At the ML-r2SCAN+rVV10 shifted to the HSE06 gap level, rhombohedral Rb4HgAs2 (rubidium mercury arsenide) [R-3m] shows an α at 589 nm (direct transitions only) of 2 per μm.
According to ML-r2SCAN+rVV10 shifted to the HSE06 gap, rhombohedral CaMg3C4O12 [R32] has an α at 589 nm (direct transitions only) of 0 per μm.
At the ML-r2SCAN+U shifted to the HSE06 gap level, monoclinic Sr2MgCa2O8 (strontium magnesium calcium oxide) [C2/m] shows an α at 589 nm (direct transitions only) of 0 per μm.
At the ML-r2SCAN shifted to the HSE06 gap+SOC level, tetragonal InMgBTe4 [I-4] shows an α at 589 nm (direct transitions only) of 1 per μm.
At the ML-r2SCAN+U+rVV10 shifted to the HSE06 gap level, rhombohedral PdAg3Mn8S6O18 [R3] shows an α at 589 nm (direct transitions only) of 0 per μm.
According to ML-r2SCAN shifted to the HSE06 gap, cubic Sr2CdAmO6 (strontium cadmium americium oxide) [Fm-3m] has an α at 589 nm (direct transitions only) of 0 per μm.
At the ML-r2SCAN+rVV10 shifted to the HSE06 gap level, rhombohedral Ag2RbICl6 [R3] shows an α at 589 nm (direct transitions only) of 0 per μm.
At the ML-r2SCAN shifted to the HSE06 gap level, rhombohedral Mg2ZnNi2O5 (magnesium zinc nickel oxide) [R3m] shows an α at 589 nm (direct transitions only) of 0 per μm.
At the ML-r2SCAN+rVV10 shifted to the HSE06 gap level, triclinic As2O4BrF5 [P-1] shows an α at 589 nm (direct transitions only) of 0 per μm.
At the ML-r2SCAN shifted to the HSE06 gap level, trigonal Ca4Mn3HgS8 (calcium manganese mercury sulfide) [P-3m1] shows an α at 589 nm (direct transitions only) of 0 per μm.
According to ML-r2SCAN shifted to the HSE06 gap+SOC, Cs3Pb2I2Br5 [I4/mmm] has an α at 589 nm (direct transitions only) of 4 per μm.
According to ML-r2SCAN+U+rVV10 shifted to the HSE06 gap, orthorhombic Rb5CrCl8 (rubidium chromium chloride) [Cmmm] has an α at 589 nm (direct transitions only) of 0 per μm.
At the ML-r2SCAN+rVV10 shifted to the HSE06 gap level, orthorhombic Cs2CuMoS4 (cesium copper molybdenum sulfide) [Fddd] shows an α at 589 nm (direct transitions only) of 4 per μm.
At the ML-r2SCAN shifted to the HSE06 gap level, trigonal Na4Lu3NpS8 (sodium lutetium neptunium sulfide) [P31m] shows an α at 589 nm (direct transitions only) of 2 per μm.
According to ML-r2SCAN shifted to the HSE06 gap, monoclinic Li4PtIrO6 (lithium platinum iridium oxide) [C2] has an α at 589 nm (direct transitions only) of 16 per μm.
At the ML-r2SCAN shifted to the HSE06 gap+SOC level, monoclinic Mg2PaScSb4 (magnesium protactinium scandium antimonide) [P2/m] shows an α at 589 nm (direct transitions only) of 46 per μm.